Output of a DFT surrogate for possibly hypothetical materials (not simulated directly).

| Crystal | Symmetry | System | Method | Remark | Result |
|---|---|---|---|---|---|
| Ge/In0.375Al0.625As0.25P0.75 interface, coherently strained to (110)-oriented Ge | - | - | ML-HSE06 + spin-orbit coupling | this method failed a lab check | electron barrier from the first layer into the second 0.07 eV |
| a-Te0.56Nb0.37Ti0.07O2.185 | - | - | ML-r²SCAN+rVV10 | a learned potential made the glass | formation energy -1.94 eV/atom |
| MnCu4 | I4/m, tetragonal | - | ML-r²SCAN+rVV10 | - | bulk modulus 149 GPa |
| Mn3Ni2PtAu | Cmmm, orthorhombic | - | ML-r2SCAN | - | shear modulus 73 GPa |
| Ti7FeC6N2 | Fm-3m | - | ML-r2SCAN | - | plasma frequency 3.42 eV |
| PdSn3 on SiGe(001) | - | - | ML-r2SCAN | - | interface energy 0.64 J/m² |
| Cu2MgGeTe4 | I-42m, tetragonal | - | ML-r2SCAN | - | static dielectric constant 14.0 |
| NiMgSn | P63mc, hexagonal | (10-13) slab | ML-r²SCAN+rVV10 | - | surface energy 1.21 J/m2 |